Estimates from a network trained on simulations for real and hypothetical materials (not simulated directly)

ML-r2SCAN meta-GGA run on SrPtIn3 in I4mm finished: bulk modulus = 64 GPa